Estimates, from a fitted model

compound | ML-estimated zero-frequency dielectric constant
HfNbO6Y is 22.2
AsH6MnO6P2 is 6.2
Co2Gd2O12SbSc3 is 18.3
Ca4DyO10Tb3 is 18.8
DyInS3 [Pnma] is 19.7
CuTe4Y2 is 16.3
B6BaEu6H2S26Si3 is 10.9
SrH20N2S2O14 is 5.4
BrLiO3 is 6.6
Bi4SnO8 [C2/m] is 45.5
YbScO3 [Pnma] is 24.0
AlKO6Te2 is 10.0
BeHKO8Si3 is 5.3
Sr3MgSb2O9 is 16.3
H2MgTiO4 [Fm-3m] is 15.4
Si2N1.6P0.4O is 7.2
AlCLi is 13.8
Bi4MnS6Se is 57
Ba5Nb2As2O15 is 15.6
NaO12Sb3Sr4 is 19.3
H6Li3Lu4O12P3 is 9.3
BaN2O15Pm6 is 17.0
Ge3O9SrTi is 12.6
Sr0.05TiBa0.95O3 is 338
Yb0.1Ba0.9Fe1.79Se3 is 16.2
K3ZrF7 [P4/mbm] is 7.2
CaCoO5Yb2 is 18.4
GeNaPrS4 [I-4] is 12.4
Y3ON0.2P0.8Se2 is 15.6
Ba3InO12Ta3 is 29.3
Sr5Ta2.9Nb1.1O15 is 33.7
Dy0.68Y0.32MnO3 is 19.1